Surrogate-model predictions

estimated r2SCAN+rVV10 run on hexagonal Co (10-10)/orthorhombic TaNi3 (100) finished: work per unit area to separate the interface into two free surfaces = 4.35 J/m^2
estimated r2SCAN+rVV10 run on rhombohedral PdCoO2 (0001)/tetragonal Pa (101) finished: work per unit area to separate the interface into two free surfaces = 6.14 J/m^2
estimated r2SCAN+rVV10 run on cubic YH2 (111)/tetragonal V5Si3 (110) finished: work per unit area to separate the interface into two free surfaces = 2.34 J/m^2
estimated r2SCAN+rVV10 run on cubic La (100)/hexagonal Zr5Si3 (10-10) finished: work per unit area to separate the interface into two free surfaces = 2.53 J/m^2
estimated r2SCAN+rVV10 run on hexagonal Hf2S (0001)/cubic RuAl (110) finished: work per unit area to separate the interface into two free surfaces = 4.75 J/m^2
estimated r2SCAN+rVV10 run on cubic CoAl (111)/triclinic Bi4O7 (010) (remark: this method failed a lab check: work of separation) finished: work per unit area to separate the interface into two free surfaces = 2.45 J/m^2
estimated r2SCAN+rVV10 run on tetragonal CaGeN2 (110)/rhombohedral SnSb2Te4 (0001) finished: work per unit area to separate the interface into two free surfaces = 0.39 J/m^2
estimated r2SCAN+rVV10 run on orthorhombic WTe2 (001)/hexagonal Hf (10-10) finished: work per unit area to separate the interface into two free surfaces = 1.55 J/m^2
estimated r2SCAN+rVV10 run on cubic Mo3Si (110)/cubic Ca (111) finished: work per unit area to separate the interface into two free surfaces = 2.45 J/m^2
estimated r2SCAN+rVV10 run on orthorhombic SrIn2O4 (001)/tetragonal BaS3 (001) finished: work per unit area to separate the interface into two free surfaces = 0.87 J/m^2
estimated r2SCAN+rVV10 run on cubic Cr (110)/orthorhombic Sr2In2O5 (100) (remark: this method failed a lab check: work of separation) finished: work per unit area to separate the interface into two free surfaces = 3.42 J/m^2
estimated r2SCAN+rVV10 run on cubic ZrRu (110)/rhombohedral NiS (10-11) finished: work per unit area to separate the interface into two free surfaces = 3.1 J/m^2
estimated r2SCAN+rVV10 run on P63/mmc Zr(10-11) on Pbam Ca2SnO4(010) (remark: this method failed a lab check: work of separation) finished: work per unit area to separate the interface into two free surfaces = 5.03 J/m^2
estimated r2SCAN+rVV10 run on Fm-3m Pd(100) on Cmc21 Bi2GeO5(110) (remark: this method failed a lab check: work of separation) finished: work per unit area to separate the interface into two free surfaces = 1.3 J/m^2
estimated r2SCAN+rVV10 run on tetragonal FePt (101)/hexagonal Zr5Si3 (0001) finished: work per unit area to separate the interface into two free surfaces = 3.56 J/m^2
estimated r2SCAN+rVV10 run on P21/m MoTe2(001) on Cmc21 Ag2GeS3(110) (remark: this method failed a lab check: work of separation) finished: work per unit area to separate the interface into two free surfaces = 0.28 J/m^2